formula  symmetry  case  theory  remark  result
Bi2 Hf2 Ir4 Sb2 Zr1  #121  -  ML-r2SCAN meta-GGA  -  hole mass 0.48 m_e
Ce1 In1 Li1 O4  #129  -  ML-r2SCAN meta-GGA  -  bulk modulus 131 GPa
Sr<sub>0.5</sub>Pb<sub>0.5</sub>Hf<sub>0.25</sub>Ge<sub>0.75</sub>O<sub>3</sub>/YAl<sub>x</sub>In<sub>1−x</sub>O<sub>3</sub> (x = 0.75) heterojunction, coherently strained to (001)-oriented Sr<sub>0.5</sub>Pb<sub>0.5</sub>Hf<sub>0.25</sub>Ge<sub>0.75</sub>O<sub>3</sub>  -  -  an ML model of a dielectric-dependent hybrid + spin-orbit coupling  this method failed a lab check  hole barrier from the first layer into the second 0.91 eV
In<sub>0.5</sub>Al<sub>0.125</sub>Ga<sub>0.375</sub>Sb/In<sub>0.4375</sub>Ga<sub>0.5625</sub>As<sub>0.75</sub>P<sub>0.25</sub> heterojunction, coherently strained to (001)-oriented InP  -  -  ML-HSE06 + spin-orbit coupling  this method failed a lab check  electron barrier from the first layer into the second -0.50 eV
Si/Ge<sub>1−x</sub>Sn<sub>x</sub> (x = 0.03125) heterojunction, coherently strained to (001)-oriented In<sub>0.375</sub>Al<sub>0.625</sub>As  -  -  ML-HSE06 + spin-orbit coupling  this method failed a lab check  hole barrier from the first layer into the second -0.54 eV
GaP(001) covered by RuO<sub>2</sub>  -  -  ML-r2SCAN meta-GGA  -  interface energy -1.64 J/m²
Ba1 Ca1 O4 Ti1  #11  (10-1) slab  ML-r2SCAN meta-GGA  -  surface energy 0.56 J/m2
Al2 B1 O12 P3  #43  (010) slab, from the bulk band edges  ML-r2SCAN meta-GGA  -  ionization energy 9.60 eV
Bi1 Ca1 Fe1 Ni1 O6  #1  -  ML-r²SCAN+U  -  estimated band gap 0.99 eV
C16 Ge7 Hf1 Mn8  #82  -  ML-r2SCAN meta-GGA  -  estimated band gap 0.00 eV
Ag1 Rh4 Te8  #216  -  ML-r²SCAN+rVV10  -  plasma frequency 2.34 eV
O5 Y3  #70  -  ML-r2SCAN meta-GGA  -  estimated band gap 3.40 eV
Hf8Ti16Co3As4N8  Pm  -  ML-r2SCAN meta-GGA  -  energy of formation -1.22 eV/atom
amorphous SiO<sub>2</sub>/HfO<sub>2</sub> with a mixed-oxide dipole layer (75% Ti, 25% In)  -  -  ML-r2SCAN meta-GGA  a learned potential made the glass; this method failed a lab check; the HfO2 is largely crystalline  threshold shift -0.088 V
PtV3Se6  R-3  (10-10) surface  ML-r2SCAN meta-GGA  -  surface energy 0.48 J/m2
Hg1 Na2 S4 Si1  #121  -  ML-HSE06 hybrid DFT  -  estimated band gap 2.61 eV
BiGeTaN4  R3  -  ML-r2SCAN meta-GGA  -  estimated band gap 2.31 eV
Co2 In5 La7  #160  -  ML-r2SCAN meta-GGA  -  plasma frequency 1.59 eV
β-Al1.5Ga0.5O3/β-Al0.5In0.25Ga1.25O3 on β-Al0.5Ga1.5O3(−201)  -  -  an ML model of a dielectric-dependent hybrid + spin-orbit coupling  this method failed a lab check  electron barrier from the first layer into the second -0.99 eV
I5 N1 Sr4  #12  -  ML-r²SCAN+rVV10  -  hole mass 4.2 m_e
Nb6 Ta1 Zn1  #38  -  ML-r2SCAN meta-GGA  -  bulk modulus 173 GPa
Ga4 Ge2 Rh1 Sr1  #123  (111) slab  ML-DFT (PBEsol)  -  work function 3.94 eV
non-crystalline Hf–Zr–Al–Y–O–N (17.4 at.% Hf, 10.7 at.% Zr, 9.9 at.% Al, 1.6 at.% Y, 35.1 at.% O and 25.4 at.% N)  -  -  ML-r2SCAN meta-GGA  a learned potential made the glass  static dielectric constant 21.7
Ga4GeSb2Te  I-42m  Mg on Ga's site  ML-r²SCAN+rVV10 with HSE06 band edges  further charges may be stable  transition level above valence band (0/-1) 0.01 eV